{"formula": "Mg2Ru2P", "sg": "P4/mbm", "xc": "ML-r²SCAN", "B_0 [GPa]": 139}